| Crystal | Method | Remark | W_sep [J/m^2] |
|---|---|---|---|
| P-6m2 NbN(10-10) on Fm-3m LiF(100), fit 2 | ML-r2SCAN+rVV10 | this method failed a lab check | 0.5 |
| film of Ta2GaC(0001) on zirconium silicate (100) | ML-r2SCAN+rVV10 | this method failed a lab check | 1.9 |
| film of YZn(100) on calcium monophosphide (10-10) | ML-r2SCAN+rVV10 | this method failed a lab check | 1.9 |
| film of thallium(10-10) on calcium oxide (100) | ML-r2SCAN+rVV10 | this method failed a lab check | 0.5 |